Within ML-r2SCAN+rVV10 with HSE06 band edges, Fm-3m BaS(100) on F-43m GaAs(111)B, fit 2 is found to have a ΔE_v (film relative to the substrate) of -1.67 eV. cubic Xe(100)/hexagonal InGaO3(10-12) was studied in ML-r2SCAN+rVV10 with HSE06 band edges, where its ΔE_v (film relative to the substrate) equals 0.39 eV. hexagonal BN(0001)/cubic SnF3(100) was studied in ML-r2SCAN+rVV10 with HSE06 band edges, where its ΔE_v (film relative to the substrate) equals 1.46 eV. Within ML-r2SCAN+rVV10 with HSE06 band edges, tetragonal CaO2(001)/cubic BaSnO3(100), coincidence cell 3 is found to have a ΔE_v (film relative to the substrate) of 0.32 eV. Within ML-r2SCAN+rVV10 with HSE06 band edges, monoclinic AsS2(100)/tetragonal Bi2O2Se(112) is found to have a ΔE_v (film relative to the substrate) of -0.37 eV. Within ML-r2SCAN+rVV10 with HSE06 band edges, tetragonal WO3(001)/orthorhombic SrCaSn(101) is found to have a ΔE_v (film relative to the substrate) of -2.35 eV. Within ML-r2SCAN+rVV10 with HSE06 band edges, cubic MgS(100)/hexagonal Li3As(0001) is found to have a ΔE_v (film relative to the substrate) of -2.16 eV. γ-Ca2GeO4(010)/hexagonal MoSe2(0001), coincidence cell 2 was studied in ML-r2SCAN+rVV10 with HSE06 band edges, where its ΔE_v (film relative to the substrate) equals -1.51 eV. SiO2(101) [P41212]/scheelite-type CaWO4(101) was studied in ML-r2SCAN+rVV10 with HSE06 band edges, where its ΔE_v (film relative to the substrate) equals -0.82 eV. orthorhombic AlO2H(100)/cubic Cu3VS4(100) was studied in ML-r2SCAN+rVV10 with HSE06 band edges, where its ΔE_v (film relative to the substrate) equals -2.92 eV. orthorhombic Sc2S3(001)/B3 AlSb(110) was studied in ML-r2SCAN+rVV10 with HSE06 band edges, where its ΔE_v (film relative to the substrate) equals -1.26 eV. Within ML-r2SCAN+rVV10 with HSE06 band edges, cubic ScAuSn(110)/cubic PbS(100) is found to have a ΔE_v (film relative to the substrate) of 0.85 eV.